Surrogate-model predictions

Calculations on interstitial Pd (Pdᵢ) diffusion in garnet Y₃Al₅O₁₂ (Ia3̄d) (+2 charge state) with surrogate hybrid DFT (HSE06) yield a migration barrier of 1 eV.